Learned estimates of DFT results for known or invented materials:

[ML-r2SCAN meta-GGA] trigonal Ca2 Se3 Sn1 [P3̄m1, trigonal]: universal anisotropy index = 0.64